Estimates, from a fitted model

Columns: ML-estimated mean atomic volume [Å³/atom]; ML-estimated shear modulus G [GPa]
Na5Si2AgO7 = 13.27, 27.8
RbFe4CO2 = 14.15, 36.3
molybdenum monoarsenide = 16.11, 106
Si9TeH4SeN2 = 18.63, 17.1
Sr2AlBaF9 = 14.52, 31.1
FeS3 = 16.16, 67
Sr8.64Eu0.36Mg38 = 28.8, 18.0
NaCo3RuO6 = 10.72, 51
Cs10NaB5O13 = 20.2, 11.7
CaF6Ir = 14.96, 12.0
Cr3SbN = 12.82, 76
RbLa3SiS7 = 24.8, 25.4
Be0.1525Zn0.4575Mn0.45Fe1.94O4 = 10.61, 62
Ru1.14Rh0.86C = 11.21, 108
Cs2SbAu = 40.6, 6.3
BiOCl0.1Br0.9 = 20.6, 22.9
Tb6Br13 = 30.7, 11.5
RbTiP2O7 = 14.14, 43.5
Rb4Sb8Sn5Se24 = 29.9, 11.5
Sr3N3ClO10 = 14.40, 17.3
Bi2W = 24.5, 29.2
Pr2B2WO9 = 12.16, 51
Bi3Si2Te8I = 32.8, 14.9
Ba2Cd(PO4)2 = 14.16, 36.2